Properties predicted by machine learning for materials that may not exist

We ran ML-DFT (r2SCAN) on orthorhombic ordered Sr0.5Ca0.5HfO3 (Pmc21) and found that its average LO phonon energy is 71.3 meV.
When monoclinic In2Cr5AlMn10S24 (C2/c) is calculated with ML-r2SCAN+rVV10 and r2SCAN, the average LO phonon energy is 35.9 meV.
When NaLa(SO4)2 (P-1) is calculated with ML-DFT (r2SCAN), the average LO phonon energy is 48.4 meV.
When rhombohedral Ga4CdSb4S (R3m) is calculated with ML-r2SCAN+rVV10 and r2SCAN, the average LO phonon energy is 28.4 meV.